Machine-learning estimates, not calculations

film of Nb$_{3}$B$_{4}$(001) on Pt$_{2}$Si(100) by ML-r2SCAN+rVV10 => ideal work of separation 3.98 J/m2
film of ScSe(100) on TiIr$_{3}$(111) by ML-r2SCAN+rVV10 => ideal work of separation 2.56 J/m2
La(001) deposited on Ru-terminated caesium chloride-type RuSi(111) by ML-r2SCAN+rVV10 (remark: this method has passed no lab check, and failed one on pairs that react) => ideal work of separation 3.75 J/m2
film of Ta$_{3}$N$_{5}$(001) on Cu$_{2}$HgGeS$_{4}$(110) by ML-r2SCAN+rVV10 => ideal work of separation 1.05 J/m2
film of Ru$_{4}$Si$_{3}$(001) on InS(101) by ML-r2SCAN+rVV10 (remark: this method failed a lab check: work of separation) => ideal work of separation 1.6 J/m2
film of cubic La(100) on ZnTe(110) by ML-r2SCAN+rVV10 (remark: this method failed a lab check: work of separation) => ideal work of separation 1.74 J/m2
P63/mmc AuSn(10-10) on Fm-3m Al(100) by ML-r2SCAN+rVV10 => ideal work of separation 1.35 J/m2
film of Ag(111) on SrTl(110) by ML-r2SCAN+rVV10 => ideal work of separation 1.64 J/m2
film of VB$_{2}$(10-11) on Gd$_{2}$BiO$_{2}$(001) by ML-r2SCAN+rVV10 => ideal work of separation 2.66 J/m2
film of Sm(0001) on K$_{2}$PdCl$_{6}$(111) by ML-r2SCAN+rVV10 (remark: this method failed a lab check: work of separation) => ideal work of separation 2.64 J/m2
I4/mcm Co2B(110) on P21/m V2O5(001) by ML-r2SCAN+rVV10 (remark: this method failed a lab check: work of separation) => ideal work of separation 2.13 J/m2
film of PdHg(111) on SrHg(100) by ML-r2SCAN+rVV10 => ideal work of separation 2.38 J/m2
I4/mcm Zr2Ni(101) on Immm LiC(101) by ML-r2SCAN+rVV10 (remark: this method failed a lab check: work of separation) => ideal work of separation 1.91 J/m2
film of Al(111) on Pd$_{3}$Sn(111) by ML-r2SCAN+rVV10 => ideal work of separation 3.29 J/m2
film of Rh$_{2}$O$_{3}$(100) on TaON(100) by ML-r2SCAN+rVV10 => ideal work of separation 3.04 J/m2
film of Bi$_{2}$Se$_{3}$(0001) on hexagonal CdSe(10-10) by ML-r2SCAN+rVV10 => ideal work of separation 0.34 J/m2
Fm-3m Pd(110) on Fdd2 Y3Ge5(011) by ML-r2SCAN+rVV10 => ideal work of separation 3.95 J/m2
Fd-3m LaMg2(111) on Fm-3m LaH2(111) by ML-r2SCAN+rVV10 => ideal work of separation 1.25 J/m2
film of TbAsO$_{4}$(110) on SrCaGe(100) by ML-r2SCAN+rVV10 => ideal work of separation 0.95 J/m2
Co(0001) deposited on zircon-type HfSiO$_{4}$(100) by ML-r2SCAN+rVV10 (remark: this method failed a lab check: a work of adhesion's change between two substrates) => ideal work of separation 0.94 J/m2
film of NiGe(001) on cubic La(100) by ML-r2SCAN+rVV10 => ideal work of separation 2.89 J/m2
I41/amd Sn(100) on I41md NbAs(101) by ML-r2SCAN+rVV10 => ideal work of separation 1.79 J/m2
P63/mmc AuSn(10-10) on Fm-3m HoTe(100) by ML-r2SCAN+rVV10 => ideal work of separation 1.28 J/m2
film of NbRh$_{3}$(100) on CaGe$_{2}$O$_{5}$(010) by ML-r2SCAN+rVV10 (remark: this method failed a lab check: work of separation) => ideal work of separation 2.09 J/m2
film of LuNbO$_{4}$(22-1) on RbLaO$_{2}$(0001) by ML-r2SCAN+rVV10 => ideal work of separation 0.34 J/m2
film of Co$_{2}$MnSn(110) on V(110) by ML-r2SCAN+rVV10 => ideal work of separation 5.18 J/m2
I4/mmm TiGa3(112) on P63mc AlN(11-20) by ML-r2SCAN+rVV10 (remark: this method failed a lab check: work of separation) => ideal work of separation 2.14 J/m2
film of ErMg(110) on V$_{2}$B$_{3}$(010) by ML-r2SCAN+rVV10 => ideal work of separation 3.24 J/m2
film of Ta$_{5}$Ge$_{3}$(101) on Ti$_{3}$Ge(101) by ML-r2SCAN+rVV10 => ideal work of separation 4.05 J/m2
film of LaCd(100) on Ti$_{2}$InN(0001) by ML-r2SCAN+rVV10 => ideal work of separation 2.77 J/m2
film of LaPt$_{2}$(111) on SrSb$_{2}$O$_{6}$(11-20) by ML-r2SCAN+rVV10 (remark: this method failed a lab check: work of separation) => ideal work of separation 3.45 J/m2
film of Li(100) on K$_{2}$Se$_{3}$(010) by ML-r2SCAN+rVV10 (remark: this method failed a lab check: work of separation) => ideal work of separation 2.62 J/m2